These calculated values have been blurred a little, so none is exact

[approximate HSE06] β-gallium sesquioxide, pair made of a Zn-on-Ga substitution and a Cl-on-O substitution: E_bind (Cl_O⁺¹ + Zn_Ga⁰ → (Cl_O-Zn_Ga)⁺¹, > 0 is attractive) = 0.53 eV
[approximate HSE06] quartz (silicon(IV) oxide) (P3221, #154), pair made of an O-site vacancy and a P-on-Si substitution (remark: P_Si–v_O(+3) may not be converged): E_bind (Fermi energy at the valence band edge, > 0 is attractive) = -2.33 eV